1. V12ZnGa3Si3Pt2 [P2_1/c]: ML-r²SCAN estimated energy gap 0.00 eV
2. GaSb–In0.5Al0.5As heterointerface, pseudomorphic on In0.8125Ga0.1875P(001): ML-HSE06 + SOC (remark: this method failed a lab check) ΔE_c (In0.5Al0.5As relative to GaSb) -0.29 eV
3. Ir2S3 [Pbcn]: ML-r²SCAN+D4 isotopically pure average lattice thermal conductivity at 300 K (r2SCAN, BTE) 29.8 W/m·K
4. In2S3 [R-3c], (10-14) surface: ML-r²SCAN ionization potential 6.53 eV
5. Sc4RhPt5 [C2/m]: ML-r²SCAN modulus of rigidity (G) 53 GPa
6. Ge–GaAs0.875P0.125 heterointerface, pseudomorphic on Si(001): ML-HSE06 + SOC (remark: this method failed a lab check) ΔE_c (GaAs0.875P0.125 relative to Ge) 0.02 eV
7. KNaTl2Cl8 [I-4]: ML-r²SCAN+rVV10 hole effective mass 5.9 mₑ
8. Pmc21 AlInN2(010) [wurtzite (10-10)] on P63mc ZnO(0001)B, fit 4: ML-r²SCAN+rVV10 (remark: this method failed a lab check) work per unit area to separate the interface into two free surfaces 2.39 J/m²